Estimated by a model fitted to DFT

Q: What does ML-HSE06 give for a complex of a Re_Ti substitution and a C interstitial in rutile TiO2 (remark: shallow levels aren't counted)?
A: The ε(+7/+6) above the valence band maximum is 1.79 eV.

Task: estimate the ML-HSE06 result for W on the Al sublattice directly beside Mo on the Al sublattice in rhombohedral LaAlO3.
Answer: binding energy (positive if they attract) (Mo_Al(0) + W_Al(+1) → Mo_Al–W_Al(+1)) 0.35 eV

Q: What does estimated HSE06 give for Mg on Ga's site next to interstitial H in crystalline InGaZnO4, with Ga and Zn ordered in rows (remark: shallow levels aren't counted)?
A: The location of ε(+1/0) above the valence band edge is 0.07 eV.

Task: estimate the surrogate HSE06 result for Mn on Ga's site next to interstitial Cl in wurtzite GaN (P63mc).
Answer: energy gain upon Mn_Ga(0) + Cl_i(+1) → Mn_Ga–Cl_i(+1) 1 eV

Q: What does ML-predicted HSE06 give for a complex of one Y atom in place of a host Al atom and one Sc atom in place of a host Al atom at nearest-neighbour separation in wurtzite AlN (P63mc) (remark: shallow levels aren't counted)?
A: The 0/-1 thermodynamic level (from VBM) is 5.48 eV.

Task: estimate the ML-estimated HSE06 result for an extra, interstitial C atom next to a Li interstitial in diamond.
Answer: binding energy (positive if they attract) (C_i(-1) + Li_i(0) → C_i–Li_i(-1)) 5.38 eV

Q: What does ML-HSE06 give for substitutional Ca on the Zn site directly beside interstitial Na in wurtzite ZnO?
A: The binding energy (positive if they attract) (Fermi level at mid-gap) is 0.06 eV.

Q: What does ML-predicted r2SCAN give for F on interstitial sites in charge state +1 in ZnSe (F-43m) (zinc-blende)?
A: The energy barrier for diffusion (excluding formation) is 1.09 eV.

Task: estimate the ML-HSE06 result for an arsenic atom occupying a tellurium site paired with a selenium atom occupying a tellurium site in cubic CdTe.
Answer: binding energy at E_F = mid-gap 0.07 eV

Q: What does ML-estimated HSE06 give for F on O's site next to Sn on Al's site in corundum (Al2O3)?
A: The binding energy with the Fermi level at the valence band's top is -0.59 eV.

Task: estimate the surrogate HSE06 result for F on O's site next to Si on O's site in baddeleyite-type HfO2 (remark: shallow levels aren't counted).
Answer: position of the +1/0 level above the VBM 3.14 eV

Task: estimate the estimated r2SCAN result for diffusing Cl interstitials carrying total charge +1 in Y2O3 (bixbyite).
Answer: migration barrier 1.67 eV

Q: What does ML-HSE06 give for Y at a site normally held by B and a single Nb atom replacing B on neighbouring sites in cubic BN (remark: shallow levels aren't counted)?
A: The location of ε(-1/-2) above the valence band edge is 5.59 eV.

Task: estimate the estimated HSE06 result for hafnium hopping via vacancies in GaSb (F-43m) (zinc-blende, on Ga's site, paired with a vacancy of Ga, charge 0).
Answer: energy barrier for diffusion (excluding formation) 1.91 eV

Q: What does ML-HSE06 give for Hf substituting for W next to the V_W defect in 2H-WSe2 (P63/mmc) (remark: shallow levels aren't counted)?
A: The E(-2/-3) − E_VBM is 1.28 eV.

Task: estimate the ML-predicted r2SCAN result for Mo on interstitial sites carrying total charge +6 in β-Ga2O3.
Answer: migration enthalpy 1.99 eV